Crystal & Space group & Theory & Energy difference between the first and second conduction bands [eV] \\
\hline
cubic Al2Ge2O7 & Fd-3m & ML-r²SCAN & 1.99 \\
monoclinic potassium hafnium fluoride K3HfF7 & Cm & ML-r²SCAN & 1.34 \\
monoclinic calcium cadmium sulfide Ca5CdS6 & C2/m & ML-r²SCAN & 0.96 \\
Al3La13O24 & C2 & ML-r²SCAN & 0.23 \\
triclinic NaW2O4F5 & P1 & ML-r2SCAN+rVV10 & 0.30 \\
triclinic KMgBiBr2Cl4 & P-1 & ML-r2SCAN+rVV10 & 0.14 \\
monoclinic strontium lanthanum molybdenum oxide SrLa2MoO7 & P21/c & ML-r²SCAN & 0.00 \\
tetragonal barium gadolinium palladium oxide BaGd2PdO5 & P4/mbm & ML-r²SCAN & 0.00 \\
orthorhombic S18H16O5 & Pmn21 & ML-r2SCAN+rVV10 & 0.00 \\
orthorhombic Zn3(BO3)2 & Pnnm & ML-r²SCAN & 1.44 \\
cubic Pr4Ga2Ni2TeO12 & Fd-3m & ML-r2SCAN+U & 0.24 \\
rhombohedral Sb2TeS2 & R3m & ML-r2SCAN+rVV10 & 0.35 \\